Machine-learning estimates, not calculations

ML-predicted HSE06 gives the Te_C substitutional defect directly beside Sn on the Si sublattice in 4H-SiC a pair binding energy (Sn_Si(0) + Te_C(+2) → Sn_Si–Te_C(+2)) of -0.3 eV.
surrogate HSE06 predicts that a complex of substitutional P on the Sc site and an interstitial C atom at nearest-neighbour separation in cubic Sc2O3 (Ia-3) (remark: shallow levels aren't counted) has a transition level above valence band (+6/+4) of 1.56 eV.
surrogate r2SCAN predicts that vacancy-assisted Nb on In sites (with V_In) [-2] in InP (F-43m) (zinc-blende) has a migration energy of 1.78 eV.
ML-estimated HSE06 gives interstitial Li next to interstitial Li in anatase TiO2 a neutral binding energy of -0.03 eV.
surrogate HSE gives interstitial manganese complexed with interstitial vanadium in zincblende GaP (F-43m, No. 216) a binding energy (positive if they attract) (Mn_i(+1) + vanadium_i(+2) → Mn_i–vanadium_i(+3)) of -0.2 eV.
ML-estimated HSE06 gives Fe on Ga's site next to interstitial Li in zinc-blende GaSb a binding energy for Fe_Ga(-1) + Li_i(+1) → Fe_Ga–Li_i(0) of 0.38 eV.
estimated HSE06 gives the K_i defect adjacent to the B monovacancy in bulk hexagonal BN (remark: shallow levels aren't counted) a ε(-1/-2) referenced to the valence band edge of 3.9 eV.
ML-HSE06 gives the C_O-H_i pair in HfSiO4 (I41/amd) a binding energy (attraction positive) for C_O(+4) + H_i(+1) → C_O–H_i(+5) of -0.21 eV.
ML-predicted HSE06 predicts that Ga on Mo's site next to Se on S's site in 2H-MoS2 (P63/mmc) (remark: shallow levels aren't counted) has a transition level below conduction band (-1/-2) of 0.86 eV.
surrogate HSE06 predicts that La replacing an Al atom paired with a Ni interstitial in corundum (Al2O3) has a binding energy, neutral complex from neutral partners of 0.34 eV.
ML-predicted HSE06 predicts that Cl on the Se sublattice as a nearest neighbour of Mg at a site normally held by Zn in zinc-blende ZnSe has a binding energy associated with Cl_Se(+1) + Mg_Zn(0) → Cl_Se–Mg_Zn(+1) of 0.25 eV.
ML-HSE06 predicts that a tin atom occupying a gallium site next to an oxygen interstitial in wurtzite GaN has a binding energy associated with Sn_Ga(+1) + O_i(0) → Sn_Ga–O_i(+1) of -0.04 eV.
estimated HSE06 predicts that Ca in place of one Si atom paired with interstitial F in α-quartz SiO2 (remark: shallow levels aren't counted) has a ε(0/-1) above the valence band maximum of 2.22 eV.
ML-estimated HSE06 predicts that Ge migration by the interstitial mechanism in MgO (Fm-3m) (rock-salt, charge -2) has an energy barrier for diffusion (excluding formation) of 1.18 eV.
ML-predicted HSE06 predicts that the Be_Zr-H_i pair in monoclinic ZrO2 has a binding energy (positive if they attract) (Fermi level at the conduction band's bottom) of 0.06 eV.
estimated r2SCAN gives diffusing Nb interstitials carrying total charge +1 in ZnS (zinc-blende) a migration barrier of 1.06 eV.